At the ML-r2SCAN meta-GGA level, the MoV (201) surface (No. 129) shows a WF of 4.00 eV.

At the ML-r2SCAN meta-GGA level, the La2Mg4RhIr (111) surface (No. 38) shows a WF of 3.12 eV.